Cs₃K₂NpGa₂F₁₄ in #14; ML-r²SCAN shifted to the HSE06 gap; birefringence at 589 nm: 0.0072
CoPtAgGa in #216; ML-DFT-r2SCAN; reflectance (dip in reflectance): 43.8 %